Estimates, from a fitted model

Each compound, then its ML-estimated E_g [electron-volts]
La0.35Y0.65H3 [Fm-3m] | 2.27
ZnPr2O4 | 3.76
Ca0.07Zn0.93O [P6_3mc] | 3.30
SiNF | 6.93
K2Nd0.92Tb0.08P2O7 | 6.71
LiP(GeO3)2 | 5.60
Pb2FeO5 | 1.43
Rb2Hg2.25Ba0.75S4 | 2.65
Zn2Ti4P6O25 | 3.31
K0.97Ni0.03MgAs | 1.13
PdCl2O6 | 2.38
Cu1.3Ag0.7ZnSnSe4 | 0.99
zirconium nitride fluoride | 3.14
TeBr4 | 2.41
Nd0.92Ho0.08BrO | 4.84
NiAlP14 | 0.88
Sn3AlRbSe2S3 | 1.95
Cs1.9K0.1MoO4 | 4.68
FeO0.85Se0.15 | 1.39
Ca2GeO0.1S3.9 | 2.98
CsSr0.95Tm0.05Cl3 | 7.48
RbI0.96Cl0.04 | 5.92
Ba0.8Sr0.2Be2P2 [P-3m1] | 1.26
Mn0.29In0.71SiN2 | 2.85
Li6Zn0.9Ni0.1O4 [P4_2/nmc] | 4.62
BaIrSi3O9 | 3.02
Mo0.99Bi0.01O3 | 2.87
MnCe2S2Se2 | 1.61
AgCe2KSe4 | 1.63
DyAgSb2S7 | 1.49
Cd0.52Hg0.48Se | 0.70
GaSb0.9As0.1 | 0.65